Properties predicted by machine learning for possibly hypothetical materials:

ML-HSE predicts that a vacancy on the Pt sublattice (VPt) in RaPtS$_{2}$ [Cmcm] (remark: further charges may be stable) has a transition level ε(+/0) measured from the VBM of 0.28 eV.

ML-HSE predicts that C6H9N3O5W [P-1] has a predicted band gap of 4.17 eV.

ML-r²SCAN predicts that Ba$_{8}$IrAgAu$_{2}$ [P2/m] has an enthalpy of formation of -0.39 eV per atom.

ML-r2SCAN+rVV10 with HSE06 band edges gives a Cu(001) coating on thortveitite-type Y$_{2}$Si$_{2}$O$_{7}$(110) an n-type Schottky barrier of 2.38 eV.